compound & symmetry & theory & result \\
\hline
triclinic Sn$_3$BiMoO$_9$ & P1, no. 1 & ML-r²SCAN & high-frequency relative permittivity 5.46 \\
monoclinic Sn$_2$VO$_5$ & P2$_1$/c, no. 14 & ML-HSE06 & high-frequency relative permittivity 4.97 \\
trigonal TaPO$_5$ & P$\bar{3}$m1, no. 164 & ML-r²SCAN & high-frequency dielectric constant ε$_∞$ (r2SCAN) 3.57 \\
monoclinic NaTiV$_2$O$_7$ & P2$_1$, no. 4 & ML-r²SCAN+U and HSE06 & high-frequency relative permittivity 4.20 \\
orthorhombic BaPrInO$_4$ & Pca2$_1$, no. 29 & ML-HSE06 & high-frequency relative permittivity 3.99 \\
CaPaAsO6 & P312 & ML-r²SCAN & high-frequency relative permittivity 3.94 \\
LaY6ThO14 & Cmmm & ML-r²SCAN & high-frequency dielectric constant ε$_∞$ (r2SCAN) 4.24 \\
rhombohedral FeAl(BO$_3$)$_2$ & R$\bar{3}$, no. 148 & ML-r²SCAN+U and HSE06 & high-frequency relative permittivity 3.66 \\
tetragonal Ga$_4$SnAs$_2$Se & I$\bar{4}$2m, no. 121 & ML-r²SCAN & high-frequency dielectric constant ε$_∞$ (r2SCAN) 13.3 \\
monoclinic BaCrSe$_2$F & P2$_1$/m, no. 11 & ML-PBEsol+U & high-frequency relative permittivity 7.35 \\
Ag2MnSiSe4 & Pc & ML-r²SCAN & high-frequency dielectric constant ε$_∞$ (r2SCAN) 6.75 \\
trigonal BaZnSe$_2$ & P3$_1$21, no. 152 & ML-r²SCAN & high-frequency relative permittivity 5.72 \\